Formula	Symmetry	Case	Theory	Remark	Result
two-layer MnS₂Cl₂	-	-	ML-r2SCAN+rVV10	this method failed a lab check	W_sep 0.219 J m⁻²
LaYCr₂O₈	I-4m2	-	ML-r2SCAN+U	-	electron effective mass 3.5 m0
LiIn₄Ag₃Te₂S₆	Pmm2	-	ML-DD-r2SCANH with spin-orbit coupling	-	estimated bandgap energy 1.23 eV
La₇YAl₈O₂₄	Pm-3m	-	ML-HSE	-	estimated bandgap energy 5.01 eV
K₂Cu₇Cd₁₂	P-6	-	ML-r²SCAN	-	formation energy from the elements 0.02 eV per atom
NaGa₅S₈	P-4	at T = 300 K	ML-r2SCAN+rVV10	-	κL (isotopically pure) 4.1 W m⁻¹ K⁻¹
In₀.₁₈₇₅Al₀.₁₈₇₅Ga₀.₆₂₅As/GaSb₀.₂₅As₀.₇₅ heterostructure (substrate: In₀.₉₃₇₅Ga₀.₀₆₂₅P(001))	-	-	ML-HSE06+SOC	this method failed a lab check	electron barrier from In₀.₁₈₇₅Al₀.₁₈₇₅Ga₀.₆₂₅As into GaAs₀.₇₅Sb₀.₂₅ -0.02 eV
Na₂HfO₃	C2/m	(201) facet, from the bulk band edges	ML-r²SCAN	-	VBM depth below vacuum 5.04 eV
Sr₂BaO₂Cl₂	I4/mmm	at T = 300 K	ML-r²SCAN	-	κL (isotopically pure) 2.34 W m⁻¹ K⁻¹
BaZrO₃/BiScO₃ heterostructure (substrate: Sr₀.₅Pb₀.₅Zr₀.₇₅Sn₀.₂₅O₃(001))	-	-	an ML model of a dielectric-dependent hybrid+SOC	this method failed a lab check	electron barrier from BaZrO₃ into BiScO₃ -0.80 eV
Pt3In2P2	Immm	-	ML-r2SCAN+rVV10	-	formation energy from the elements -0.47 eV per atom
monolayer GeSe on Sn(101)	-	-	ML-r2SCAN+rVV10	-	unrelaxed work of separation W_sep 0.51 J m⁻²
ScHfFeCu	P4mm	-	ML-r²SCAN	-	Drude plasma energy ħΩ_p 4.34 eV
Ge₀.₇Ca₀.₃O₁.₇/GaN heterojunction	-	-	ML-r2SCAN with hybrid band edges	a learned potential made the glass; this method failed a lab check	ΔEc (barrier for electrons) 1.19 eV
In0.0625Ga0.9375As0.25P0.75/GaAs0.5P0.5 on GaAs0.5P0.5(001)	-	-	ML-HSE06+SOC	this method failed a lab check	hole barrier from In₀.₀₆₂₅Ga₀.₉₃₇₅As₀.₂₅P₀.₇₅ into GaAs₀.₅P₀.₅ -0.11 eV
melt-quenched amorphous Al₄₆Te₂₆S₂₈	-	-	ML-r2SCAN+rVV10	a learned potential made the glass	density (d) 3.69 g/cm3
Na₆Sn₂S₇	C2/c	Al substitutional on Sn (Al_Sn)	ML-r2SCAN with HSE06 band edges	further charges may be stable	(-/0) level relative to the valence band maximum 1.16 eV
InSe (0001) (P-6m2) grown on anti-Ruddlesden–Popper Ca₄Bi₂O (001)	-	-	ML-r2SCAN+rVV10 with HSE06 band edges	-	hole barrier from InSe into Ca₄Bi₂O -1.65 eV
BaSnO₃/BiIn₀.₂₅Ga₀.₇₅O₃ heterostructure (substrate: KTa₀.₅Nb₀.₅O₃(001))	-	-	an ML model of a dielectric-dependent hybrid+SOC	this method failed a lab check	electron barrier from BaSnO₃ into BiGa₀.₇₅In₀.₂₅O₃ 1.17 eV
C20H16Cl2	P-1	-	ML-r2SCAN+rVV10	-	shear modulus G 4.82 GPa
Si₃As₂O₉	P-62c	As–Si exchange defect, charge: 0	ML-r²SCAN	-	energy required to interchange two atoms on nearby lattice sites 2.51 eV
Th₃Lu₅Pd₄	Immm	-	ML-r²SCAN	-	bulk modulus B 77 GPa
amorphous Hf36Al35Te29 oxide	-	-	ML-r2SCAN+rVV10	a learned potential made the glass	Young's modulus (Y) 101 GPa
CsK7Rb8C16	Pnma	-	ML-r²SCAN	-	shear modulus G 9.1 GPa
Zr	P6₃/mmc	dilute Cr dopant	ML-r²SCAN	-	ΔH_sol (elemental solute reference) 0.77 eV
SrGe₃S₇O₂₇	Pbca	-	ML-r2SCAN+rVV10	-	electron effective mass 0.94 m0
melt-quenched amorphous Ge₄₇As₈Te₁₅Se₃₀	-	-	ML-r2SCAN with HSE06's shift	a learned potential made the glass; this method failed a lab check	estimated Tauc-plot optical bandgap 0.58 eV
Pt in Al at 400 K	-	-	ML-r²SCAN	-	grain boundary segregation free energy -0.58 eV
Si (111)–Lu₅Si₃ interface, with P segregation	-	-	ML-r²SCAN	-	interface energy per unit area 0.24 J m⁻²
YAsO₃	R-3	-	ML-r2SCAN+rVV10	-	bulk modulus B 36.4 GPa
Ba₄FeRh₂O₉	P321	-	ML-r2SCAN+U and HSE06	-	static dielectric constant ε0 17.6
Ba₂Mg₃Cu₂	C2/m	-	ML-r²SCAN	-	estimated bandgap energy 0.00 eV